Compound & Space group & Method & Bulk modulus [GPa] \\
\hline
HfWN & C2/m & ML-r²SCAN & 283 \\
Rb2Ca2UO6 & C2/m & ML-r²SCAN & 60 \\
Ti11Ge4Si & I422 & ML-r²SCAN & 138 \\
ThMnCoSi2 & I-4m2 & ML-GGA-PBEsol & 162 \\
Pd6InAl & Fm-3m & ML-r²SCAN & 169 \\
LaCuMgS3 & P21/m & ML-r2SCAN+rVV10 & 74 \\
CaYGe3Ir & C2/m & ML-r²SCAN & 90 \\
Ge13H11ClCuN3 & Cmc21 & ML-r2SCAN+rVV10 & 22 \\